ML estimates (not first-principles results).

ML-r2SCAN+rVV10 run on CsTlIn2Se4 (P-6m2) finished: effective mass (holes) = 0.79 m_0